# Output of a DFT surrogate for possibly hypothetical materials

a-Mg-Ta-Al-Ti-O (cation ratio Mg:Ta:Al:Ti = 44:27:22:7) | ML-r2SCAN with HSE06's shift (remark: a learned potential made the glass; this method failed a lab check) | estimated E_Tauc 4.7 eV
amorphous Ti48Si30P14B8 oxide | ML-r2SCAN with HSE06's shift (remark: a learned potential made the glass; this method failed a lab check) | estimated E_Tauc 4.4 eV